Task: estimate the ML-HSE06 hybrid DFT result for K4GeSe4 in P21.
Answer: estimated least direct gap 2.96 eV

Q: What does ML-HSE06 hybrid DFT give for LiBaLaWO6 in #146?
A: The estimated least direct gap is 4.67 eV.

Task: estimate the ML-HSE06 hybrid DFT result for SrYbCo4O7 in #9.
Answer: estimated least direct gap 2.09 eV

Task: estimate the ML-HSE06 hybrid DFT result for NaDySe2 in R-3m (remark: 4f levels left out).
Answer: estimated least direct gap 3.67 eV

Q: What does ML-r2SCAN meta-GGA give for Eu3AlSb4 in #121?
A: The estimated least direct gap is 0.23 eV.

Task: estimate the ML-HSE06 hybrid DFT result for SrAlIO6 in #163.
Answer: estimated least direct gap 5.15 eV

Task: estimate the ML-r2SCAN+rVV10 result for KNaTeS2 in #36.
Answer: estimated least direct gap 1.22 eV

Task: estimate the ML-HSE06 hybrid DFT result for orthorhombic strontium cerate.
Answer: estimated least direct gap 4.19 eV

Q: What does ML-r2SCAN+rVV10 give for Ca3W3SeO12 in P-1?
A: The estimated least direct gap is 2.15 eV.

Q: What does ML-HSE06 hybrid DFT give for aluminum titanate in #26?
A: The estimated least direct gap is 4.71 eV.

Q: What does ML-r2SCAN+U give for Ti9Ni5O19 in #42?
A: The estimated least direct gap is 0.64 eV.

Q: What does ML-HSE06 hybrid DFT give for Cs2Rb3Na5Hf5Se15 in R3m?
A: The estimated least direct gap is 1.92 eV.

Task: estimate the ML-HSE06 hybrid DFT result for V2SnO4 in #227.
Answer: estimated least direct gap 1.33 eV

Task: estimate the ML-HSEsol result for ScHfAsS2 in #166.
Answer: estimated least direct gap 1.46 eV

Q: What does ML-r2SCAN meta-GGA give for Sr3Ir2H12 in #164?
A: The estimated least direct gap is 3.87 eV.

Task: estimate the ML-HSE06 hybrid DFT result for CsRb4Br5 in Immm.
Answer: estimated least direct gap 5.49 eV